According to ML-r2SCAN, Ti2Si3Tc4Ru3Rh (#156) has a resistivity at 300 K of 37 μΩ cm.